CsMgF3 (space group Pnma), F monovacancy by ML-DD-RSH-CAM (remark: further charges may be stable) → (0/1−) level relative to the valence band maximum 9.34 eV
RbTlCdSe3 (space group C2/c), Tl monovacancy by ML-r²SCAN with HSE06 band edges (remark: further charges may be stable) → (0/1−) level relative to the valence band maximum 0.84 eV
Zn2WO4 (space group C2/c), C-for-O substitution by ML-r²SCAN with HSE06 band edges (remark: further charges may be stable) → (0/1−) level relative to the valence band maximum 0.37 eV
As2S3 (space group P21/c), Ag-for-As substitution by ML-r²SCAN+rVV10 with HSE06 band edges (remark: further charges may be stable) → (0/1−) level relative to the valence band maximum 1.28 eV